Surrogate-model predictions

ML-predicted HSE06 gives the 1NN complex of Re occupying one C site with an extra C atom between lattice sites in 4H-SiC a binding energy of the pair in charge state 0 of 3.03 eV.